Rough figures, taken from calculations and perturbed at random.

Note that the approximate r2SCAN segregation energy (from the interior of In0.5Ga0.5P) for interfacial P-site Te in the In0.5Al0.5P/In0.5Ga0.5P(001) heterostructure (areal density 1.55 × 10¹⁴ cm⁻²) is about 0.00 eV.
The approximate r2SCAN segregation energy (from the interior of GaAs) for Sn replacing Ga or In at the interface of In0.25Ga0.75As grown on GaAs(001) (areal density 1.56 × 10¹⁴ cm⁻²) is -0.1 eV.
Here the segregation energy (from the interior of GaAs) for interfacial As-site Se in the AlAs/GaAs(001) heterostructure (areal density 0.78 × 10¹⁴ cm⁻²) is given by approximate r2SCAN as about -0.07 eV.
Q: What is the approximate r2SCAN segregation energy (from the interior of Si) for arsenic occupying Ge or Si lattice sites at the interface of Si0.75Ge0.25 on (110)-oriented silicon (areal density 0.6 × 10¹⁴ cm⁻²) (remark: the alloy is an ordered stand-in)? A: about 0.01 eV.
The approximate r2SCAN value of the segregation energy (from the interior of Si0.75Ge0.25) for Te in place of Ge or Si at the interface of Si on Si0.75Ge0.25(001) (1.66×10¹⁴ per cm²) (remark: the alloy is an ordered stand-in) is -0.1 eV.
The short answer is that the approximate HSE06 segregation energy (from the interior of Al0.25Ga0.75As) for the Al0.25Ga0.75As/GaAs(001) heterojunction with an interfacial H interstitial (areal density 1.56 × 10¹⁴ cm⁻²) is -0.04 eV.
Approximate HSE06 segregation energy (from the interior of Al0.25Ga0.75As) for the Al0.25Ga0.75As/GaAs(001) heterojunction with an interfacial H interstitial (areal density 1.56 × 10¹⁴ cm⁻²): -0.02 eV.
For the segregation energy (from the interior of In0.5Ga0.5As) for N in place of As or P at the interface of In0.5Ga0.5As on InP(001) (1.43×10¹⁴ per cm²), the approximate HSE06 value is about 0.0 eV.
In this work, the segregation energy (from the interior of Si) for tin occupying Ge or Si lattice sites at the interface of Si0.75Ge0.25 on (110)-oriented silicon (areal density 0.6 × 10¹⁴ cm⁻²) (remark: the alloy is an ordered stand-in) at the approximate r2SCAN level is -0.08 eV.
Checked the approximate r2SCAN segregation energy (from the interior of Si) for indium occupying Ge or Si lattice sites at the interface of Si0.5Ge0.5 on (111)-oriented silicon (areal density 1.95 × 10¹⁴ cm⁻²) (remark: the alloy is an ordered stand-in) and got about -0.25 eV.
The predicted segregation energy (from the interior of Ge) for Cu in an interfacial interstitial site of the GaAs/Ge(001) heterostructure (areal density 0.78 × 10¹⁴ cm⁻²) (remark: another sort of site lies lower), using approximate r2SCAN, is -0.10 eV.
